Estimated by a model fitted to DFT

With surrogate HSE06, we obtain for Sn at a Hf site next to a V_Hf vacancy in HfO2 [Pca21] a binding energy of the neutral pair of 0.3 eV. Calculations on a vanadium-on-Si substitution neighboring a Cr interstitial in 4H-carborundum with ML-estimated HSE06 hybrid DFT (remark: shallow levels aren't counted) yield a double donor level (+2/+1) above E_v of 0.53 eV. Calculations on Cl at an interstitial site next to a single Mn interstitial in silicon with ML-HSE06 yield a neutral complex dissociation energy of 1.31 eV. With surrogate r2SCAN, we obtain for N atom at an interstitial site, q = +3 in Al2O3 (θ-phase) a diffusion barrier of 1.74 eV.